Within ML-r2SCAN+rVV10, HfS$_2$ monolayer on a Cr(110) electrode is found to have a unrelaxed work of separation of 2.41 J/m². Within ML-r2SCAN+rVV10, GeS monolayer on a PtTe electrode is found to have a unrelaxed work of separation of 0.35 J/m². monolayer MoSSe (S side down) on Zr(0001) was studied in ML-r2SCAN+rVV10, where its unrelaxed work of separation equals 3.19 J/m². PtTe$_2$ monolayer on a HfN(100) electrode was studied in ML-r2SCAN+rVV10, where its unrelaxed work of separation equals 1.59 J/m². BiOCl monolayer on a VSe$_2$ electrode was studied in ML-r2SCAN+rVV10, where its unrelaxed work of separation equals 0.23 J/m². Within ML-r2SCAN+rVV10, PtS$_2$ monolayer on a Ca$_2$N electrode is found to have a unrelaxed work of separation of 2.19 J/m². monolayer MoSSe (S side down) on ZrSiS was studied in ML-r2SCAN+rVV10, where its unrelaxed work of separation equals 0.31 J/m². Within ML-r2SCAN+rVV10, WSe$_2$ monolayer on a Ni(100) electrode is found to have a unrelaxed work of separation of 1.25 J/m². Within ML-r2SCAN+rVV10, HfS$_2$ monolayer on a TiSe$_2$ electrode is found to have a unrelaxed work of separation of 0.26 J/m². monolayer WSSe (S side down) on Mg(10-10) was studied in ML-r2SCAN+rVV10, where its unrelaxed work of separation equals 0.56 J/m². Within ML-r2SCAN+rVV10, monolayer MoSi2N4 on TaC(100) is found to have a unrelaxed work of separation of 0.48 J/m². SnS monolayer on a Pb(111) electrode was studied in ML-r2SCAN+rVV10, where its unrelaxed work of separation equals 0.47 J/m². GaTe monolayer on a Cr(110) electrode was studied in ML-r2SCAN+rVV10, where its unrelaxed work of separation equals 1.34 J/m². Within ML-r2SCAN+rVV10, MoS$_2$ monolayer on a TiN(100) electrode is found to have a unrelaxed work of separation of 0.78 J/m². α-In$_2$Se$_3$ monolayer (octahedral In down) on a ZrSiS electrode was studied in ML-r2SCAN+rVV10, where its unrelaxed work of separation equals 0.33 J/m². Within ML-r2SCAN+rVV10, monolayer Bi2Se3 on ZrTe2 is found to have a unrelaxed work of separation of 0.25 J/m². GaS monolayer on a Pd(110) electrode was studied in ML-r2SCAN+rVV10, where its unrelaxed work of separation equals 1.31 J/m². monolayer GeS on PdTe2 was studied in ML-r2SCAN+rVV10, where its unrelaxed work of separation equals 0.34 J/m². Within ML-r2SCAN+rVV10, monolayer h-BN on As(0001) is found to have a unrelaxed work of separation of 0.24 J/m². Within ML-r2SCAN+rVV10, HfSe$_2$ monolayer on an Ir(111) electrode is found to have a unrelaxed work of separation of 1.15 J/m². Within ML-r2SCAN+rVV10, α-In$_2$Se$_3$ monolayer (tetrahedral In down) on a Zr(0001) electrode is found to have a unrelaxed work of separation of 5.83 J/m². Within ML-r2SCAN+rVV10, α-In$_2$Se$_3$ monolayer (tetrahedral In down) on a TaS$_2$ electrode is found to have a unrelaxed work of separation of 0.25 J/m². Within ML-r2SCAN+rVV10, PtTe$_2$ monolayer on a Sb(0001) electrode is found to have a unrelaxed work of separation of 0.31 J/m². SnS monolayer on a Ti(11$\bar{2}$0) electrode was studied in ML-r2SCAN+rVV10, where its unrelaxed work of separation equals 5.59 J/m².